Throughout this document, values are a machine-learned model's estimates of what the named functional would produce, not calculations or measurements. Some random noise has been added.

The binding energy (energy released when two neutral defects form a neutral pair) that ML-HSE06 assigns to a complex of one Cl atom in an interstitial position and Pd at a site normally held by Si at nearest-neighbour separation in silicon is 1.8 eV.
The entry for a layer of Ru(0001) on a substrate of B-ended aluminium diboride-type HfB2(0001) with Ti at an areal density of 6.7 nm^-2 sandwiched between them (remark: not checked against measurements) records the ML-r2SCAN interfacial work of separation (both surfaces relaxed, impurity retained by the one that binds it more strongly) as about 3.4 J/m².
For a system consisting of an extra Pt atom between lattice sites held at a vacancy decorated with two N on adjacent substitutional sites in Ge (Fd-3m) (remark: all defects neutral), the ML-HSE06 interstitial-to-cluster binding energy is 2.6 eV.
ML-r2SCAN+rVV10 | the interface between Cu(111) and tugarinovite-type MoO2(010) containing Si at 7.4 atoms per nm² (remark: this method has passed no lab check, and failed one on pairs that react) | interfacial work of separation | 1.8 J/m2
If ML-HSE06 is used for a single S atom replacing N paired with interstitial S at nearest-neighbour distance in Si3N4 (P63/m), the resulting pairing energy (isolated neutral defects minus neutral pair, positive if bound) is 3.3 eV.
